Estimates for ideal, clean interfaces

fcc Pd(111) on a rhombohedral Sr2NI(10-14) substrate
functional: surrogate r²SCAN+rVV10
remark: this method failed a lab check: work of separation
work of separation: 1.5 J/m²

Pm-3m ErMg(110) on P2/c ScNbO4(110)
functional: surrogate r²SCAN+rVV10
remark: this method failed a lab check: work of separation
work of separation: 2.2 J/m²

HfC(110)–Pd(001) interface
functional: surrogate r²SCAN+rVV10
remark: this method has passed no lab check, and failed one on pairs that react
work of separation: 4.5 J/m²

tetragonal CoGa3(111) on a tetragonal Ta2Ni(110) substrate
functional: surrogate r²SCAN+rVV10
work of separation: 4.2 J/m²

hexagonal BaAg5(11-21) on a cubic MgAg(100) substrate
functional: surrogate r²SCAN+rVV10
work of separation: 1.8 J/m²

Ca(001) on BN(110) (zinc blende structure)
functional: surrogate r²SCAN+rVV10
remark: this method failed its lab check
work of separation: 1.4 J/m²

trigonal PtSe2(0001) on a trigonal SrZn2As2(0001) substrate
functional: surrogate r²SCAN+rVV10
remark: this method failed a lab check: work of separation
work of separation: 0.4 J/m²

trigonal GaAsO4(01-12) on a scheelite-type HfGeO4(001) substrate
functional: surrogate r²SCAN+rVV10
work of separation: 1.2 J/m²

cubic BaMoO3(100) on a bcc W(100) substrate
functional: surrogate r²SCAN+rVV10
work of separation: 3.6 J/m²

rhombohedral LiPb(10-11) on a Cu3Au-type PaIr3(100) substrate
functional: surrogate r²SCAN+rVV10
work of separation: 2.9 J/m²

AlB2-type YbSi2(10-11) on a cubic AlAs(110) substrate
functional: surrogate r²SCAN+rVV10
remark: this method failed a lab check: work of separation
work of separation: 1.3 J/m²

NiGe(011)–Nb(110) interface
functional: surrogate r²SCAN+rVV10
remark: this method has passed no lab check, and failed one on pairs that react
work of separation: 3.4 J/m²

CsCl-type SmRh(100) on a tetragonal Ca4As2O(001) substrate
functional: surrogate r²SCAN+rVV10
remark: this method failed a lab check: work of separation
work of separation: 1.8 J/m²

orthorhombic AuSn4(010) on a tetragonal Ba2ZnN2(001) substrate
functional: surrogate r²SCAN+rVV10
remark: this method failed a lab check: work of separation
work of separation: 0.9 J/m²

hexagonal BeO(11-20) on a cubic CaTe(100) substrate
functional: surrogate r²SCAN+rVV10
work of separation: 0.4 J/m²

monoclinic Pt3Si(10-1) on an orthorhombic SrSnO3(001) substrate
functional: surrogate r²SCAN+rVV10
remark: this method failed a lab check: work of separation
work of separation: 1.7 J/m²

Fd-3m PrPt2(111) on Fd-3m Si(100)
functional: surrogate r²SCAN+rVV10
remark: this method failed a lab check: work of separation
work of separation: 3.3 J/m²

α-Pt2Si(100) on a hexagonal Ho(0001) substrate
functional: surrogate r²SCAN+rVV10
work of separation: 4.1 J/m²

hexagonal NdGa2(0001) on an α-GaGeTe(0001) substrate
functional: surrogate r²SCAN+rVV10
remark: this method failed a lab check: work of separation
work of separation: 1.4 J/m²

hexagonal Dy(0001) on a rhombohedral KTbS2(10-14) substrate
functional: surrogate r²SCAN+rVV10
remark: this method failed a lab check: work of separation
work of separation: 1.4 J/m²

hexagonal La10Si8O3(10-10) on a cubic Ir(111) substrate
functional: surrogate r²SCAN+rVV10
work of separation: 3.9 J/m²

tetragonal TiSb2(101) on an orthorhombic NiGe(001) substrate
functional: surrogate r²SCAN+rVV10
work of separation: 1.8 J/m²

B20 PdGa(100) on a tetragonal TiH2(112) substrate
functional: surrogate r²SCAN+rVV10
work of separation: 2 J/m²

hexagonal Ta3AlC2(0001) on an InSe(0001) [P63/mmc] substrate
functional: surrogate r²SCAN+rVV10
remark: this method failed a lab check: work of separation
work of separation: 1.8 J/m²

Fm-3m TaN(100) on Fm-3m YN(100)
functional: surrogate r²SCAN+rVV10
remark: this method failed a lab check: work of separation
work of separation: 1.3 J/m²

P6/mmm NbB2(10-11) on Im-3m Cs(110)
functional: surrogate r²SCAN+rVV10
work of separation: 0.9 J/m²

L12 HfIr3(100) on a rhombohedral BaSnF6(01-12) substrate
functional: surrogate r²SCAN+rVV10
remark: this method failed a lab check: work of separation
work of separation: 1.8 J/m²

hexagonal Zr3Al3C5(0001) on a trigonal CaCd2P2(0001) substrate
functional: surrogate r²SCAN+rVV10
remark: this method failed a lab check: work of separation
work of separation: 1.3 J/m²

orthorhombic Zr2Se(100) on an orthorhombic ScSi(010) substrate
functional: surrogate r²SCAN+rVV10
work of separation: 1.6 J/m²

Ir(111) on HfN(001) (rock salt structure)
functional: surrogate r²SCAN+rVV10
remark: this method has passed no lab check, and failed one on pairs that react
work of separation: 4.4 J/m²

orthorhombic HfSi2(021) on a cubic Co2MnSi(110) substrate
functional: surrogate r²SCAN+rVV10
work of separation: 3.4 J/m²

Pnna BiNbO4(010) on C2/c SnNb2O6(100)
functional: surrogate r²SCAN+rVV10
work of separation: 1.4 J/m²